Surrogate-model predictions

Formula; Method; Remark; Interfacial work of separation [J m-2]
film of GdGaO3(001) (Pnma) on BiFeO3(11-20) (R3c); surrogate r2SCAN+rVV10; -; 3.08
film of Ti2O3(01-12) (R-3c) on FeP2(001) (Pnnm); surrogate r2SCAN+rVV10; this method failed a lab check: work of separation; 2.49
film of HfSi2(010) (Cmcm) on Gd3NbO7(010) (Cmcm); surrogate r2SCAN+rVV10; this method failed a lab check: work of separation; 1.3
film of MnPd(110) (P4/mmm) on La2BiO2(101) (I4/mmm); surrogate r2SCAN+rVV10; -; 1.74